Approximate values from a learned model

AlVS3 (R-3) by ML-r2SCAN -> ΔH_f -1.18 eV/atom
amorphous SiO2/HfO2 stack with an oxide layer whose cations are 75% lithium and 25% niobium by ML-r2SCAN (remark: a learned potential made the glass; this method failed a lab check; the HfO2 is largely crystalline) -> threshold voltage shift ΔV_th -0.805 V
AlAsSb (81.25% Sb)/GaPSb (75% Sb) interface on a (001) InP substrate by ML-HSE06 with spin–orbit coupling (remark: this method failed a lab check) -> CBM of GaP0.25Sb0.75 relative to AlAs0.1875Sb0.8125 -0.09 eV
amorphous SiO2/HfO2 with an oxide layer of 50% Ga and 50% Gd, at 10.9×10¹⁴ cations/cm² by ML-r2SCAN (remark: a learned potential made the glass; this method failed a lab check; the HfO2 is largely crystalline) -> threshold voltage shift ΔV_th -0.207 V
monolayer PbI2 on Pb(111) by ML-r2SCAN+rVV10 with HSE06 band edges (remark: this method failed a lab check) -> Schottky barrier Φ_n -0.30 eV
NiGe deposited on F-terminated diamond(110) by ML-r2SCAN with HSE06 band edges (remark: this method failed a lab check) -> Schottky barrier Φ_n 1.03 eV
La2NdMg2Sb3Te11 (P21/m) by ML-r2SCAN+rVV10 -> CBM effective mass 0.37 m0
amorphous silicon boron tellurium oxide (Si/(Si+B+Te) = 0.42, Te/(Si+B+Te) = 0.15) by ML-r2SCAN+rVV10 (remark: a learned potential made the glass) -> E 42.3 GPa